Machine-learning estimates, not calculations

## β-Si3N4, Nb_Si-Te_N complex
ML-predicted HSE06 results
remark: shallow levels aren't counted
thermodynamic charge transition level (0/-1) from the valence band: 4.71 eV

## ferroelectric orthorhombic HfO2, nearest-neighbor pair of an extra, interstitial H atom and a F_i interstitial
ML-HSE06 results
remark: shallow levels aren't counted
thermodynamic charge transition level (0/-2) from the valence band: 4.22 eV

## HfSiO4 (space group I41/amd), complex of Be at a Si site and Ge in place of one Si atom
ML-HSE06 results
remark: shallow levels aren't counted
+2/+1 thermodynamic level (from VBM): 0.13 eV

## α-Al2O3 (space group R-3c), I_O-S_O complex
ML-estimated HSE06 results
remark: shallow levels aren't counted
transition level for +5/+4 relative to the VBM: 0.14 eV

## alpha-quartz SiO2, arsenic in place of one oxygen atom paired with sodium substituting for silicon
surrogate HSE06 results
remark: shallow levels aren't counted
ε(+2/+1) − E_V: 1.79 eV

## 4H-SiC, first-neighbour pair formed by Se occupying one Si site and Pd substituting for C
surrogate HSE06 results
remark: shallow levels aren't counted
0/-1 level relative to the VBM: 2.82 eV

## wurtzite AlN, Fe in place of one Al atom paired with Ti at an Al site
ML-predicted HSE06 results
remark: shallow levels aren't counted
ε(+1/0) referenced to the valence band edge: 2.6 eV